Estimated by a model fitted to DFT

[ML-HSE06] monoclinic ZrO2, Y at a Zr site next to a Cr_i interstitial: energy released by the reaction Y_Zr(-1) + Cr_i(0) → Y_Zr–Cr_i(-1) = 0.19 eV
[ML-estimated HSE06] 4H-SiC, nearest-neighbor pair of substitutional Te on the C sublattice and Co on the Si site: binding energy of the pair in charge state +1 = 1.95 eV
[estimated HSE06] monoclinic HfO2, P on O's site next to Zr on Hf's site: stabilization energy of the pair in P_O(+7) + Zr_Hf(0) → P_O–Zr_Hf(+7) = 0.04 eV
[ML-HSE06] tetragonal GeO2, nearest-neighbour pair of Se at a site normally held by O and one Si atom in place of a host Ge atom: equilibrium binding energy at mid-gap = -0.11 eV